Surrogate-model predictions

| Compound | Space group | Case | Theory | Result |
|---|---|---|---|---|
| α-quartz SiO2 | P3221 | Cu on Si's site next to a vacancy of O | ML-HSE06 | binding energy Eb for (Cu_Si-V_O)′′′ from Cu_Si′′′ + V_O^× (isolated defects minus complex) 1.34 eV |
| CuAu-I ordered In0.5Ga0.5As | P-4m2 | V_Ga-Se_As, an ordered alloy | ML-predicted HSE06 | binding energy Eb for neutral pair from neutral constituents (isolated defects minus complex) 1.46 eV |
| hafnium dioxide | Pca2_1 | V_O-Re_Hf | surrogate HSE06 | binding energy Eb for (Re_Hf-V_O)^× from Re_Hf^× + V_O^× (isolated defects minus complex) 0.91 eV |
| alpha-Al2O3 | R-3c | interstitial vanadium (V, which isn't a vacancy) next to interstitial vanadium (V, which isn't a vacancy) | surrogate HSE06 | binding energy Eb for (vanadium_i-vanadium_i)^••• from vanadium_i^• + vanadium_i^•• (isolated defects minus complex) 0.16 eV |